1. Au6CaGa3 (P1): ML-r²SCAN E_f -0.3 eV/atom
2. Al2Ca8In (Immm): ML-r²SCAN E_f -0.2 eV/atom
3. Au4Yb3 (R-3): ML-r²SCAN E_f -0.9 eV/atom
4. CrIn4NbTa10Te9 (Cmcm): ML-PBEsol E_f -0.2 eV/atom